Properties predicted by machine learning for known or invented materials (not simulated directly)

crystal; space group; system; functional; remark; result
nickel; -; Zn as a dilute alloying solute; ML-r2SCAN; -; solution energy referenced to the solute's elemental chemical potential -0.4 eV
orthorhombic PdS2 (001) with a cubic Ta3Al2C (110) overlayer; -; -; ML-r2SCAN+rVV10 with HSE06 band edges; this method failed a lab check; E_c − E_F at the interface 0.4 eV
rhombohedral RbSmO2 (10-14)/α-SnWO4 (010) stack; -; -; ML-r2SCAN+rVV10 with HSE06 band edges; 4f levels left out; VBO (RbSmO2 relative to SnWO4) -0.7 eV
melt-quenched amorphous silicon zirconium hafnium oxide (Si0.51Zr0.34Hf0.15O2); -; -; ML-r2SCAN with HSE06's shift; "a learned potential made the glass; this method failed a lab check"; predicted Tauc bandgap E_g 5.7 eV
AlIBr2Cl; C2/c; -; ML-HSE06; -; predicted band gap 2.4 eV
Ga2Rb2SiS6; Fdd2; -; ML-r2SCAN; -; formation energy -1.1 eV/atom
SrGeTeS; R3m; -; ML-r2SCAN+rVV10; -; predicted band gap 1.5 eV
RuIrCa2O7; R-3m; -; ML-r2SCAN; -; average linear thermal expansivity at T = 300 K 8 ppm/K